1. Mn3RuCu12 (space group P4/mmm): ML-r²SCAN DOS at the Fermi level 0.389 per eV per atom